MgAsSe3 (space group C2/m) (300 K) was studied in ML-r²SCAN+rVV10, where its isotope-pure lattice thermal conductivity (LTC) equals 4.3 W/(m·K). a hafnium nitride (100) contact to zirconium nitride chloride monolayer was studied in ML-r²SCAN+rVV10 with HSE06 band edges (remark: this method failed a lab check), where its n-type Schottky barrier equals -0.25 eV. Within an ML model of a dielectric-dependent hybrid + spin-orbit coupling, β-In0.25Ga1.75O3/β-AlIn0.25Ga0.75O3, strained to β-Al0.75In0.25GaO3 (010) (remark: this method failed a lab check) is found to have a VBO (β-In0.25Ga1.75O3 relative to β-AlIn0.25Ga0.75O3) of 0.05 eV. Se migration by the vacancy mechanism in CaIrSe3 (space group C2/m) (path: the easiest) was studied in ML-r²SCAN on a learned potential's paths, where its E_m equals 1.28 eV. Within ML-r²SCAN, the (11-20) surface plane of TaMo2N3 (space group P3m1) is found to have a work function Φ of 4.31 eV. LaIr2Zn2 (space group I4/mmm) was studied in ML-r²SCAN, where its estimated VBM–CBM gap equals 0.00 eV. monolayer BiOBr on Al(110) was studied in ML-r²SCAN+rVV10, where its unrelaxed work of separation W_sep equals 0.31 J m⁻². Within ML-r²SCAN, the interface between diyttrium carbide and β-Ga2O3(100) is found to have an interfacial energy per unit area (γ_int) of -5.91 J m⁻². Cu2MnTe3 (space group Imm2) was studied in ML-HSE06, where its estimated VBM–CBM gap equals 0.00 eV. An interstitial vanadium atom in Ba3SnO4 (space group Pmn2_1) was studied in an ML model of the study of a defect (r²SCAN, against HSE06's band edges) (remark: further charges may be stable), where its E_f(defect) at E_F = (E_V + E_C)/2 for the most favorable chemical potentials equals 3.99 eV. The (102) surface of YZrPd6 (space group P4/mmm) was studied in ML-r²SCAN, where its surface energy equals 1.84 J m⁻². Within ML-r²SCAN with HSE06 band edges, YC2 on Ge(110) (remark: this method failed a lab check) is found to have an n-type Schottky barrier of 0.52 eV. Within ML-r²SCAN with HSE06 band edges, interstitial H in SrAl10Ga2Bi2P10 (space group P21) (in the growth that favours it most) (remark: further charges may be stable) is found to have a formation energy (E_F = E_g/2) of 1.21 eV. Within ML-r²SCAN, Li2PdH3 (space group C2/m) is found to have an estimated VBM–CBM gap of 0.00 eV. Within ML-HSE06, ScCrSb2O6 (space group P1) is found to have an optical permittivity ε_opt of 4.82. Within ML-r²SCAN, an isolated Hf impurity in titanium (space group Im-3m) is found to have a ΔH_sol (elemental solute reference) of 0.30 eV.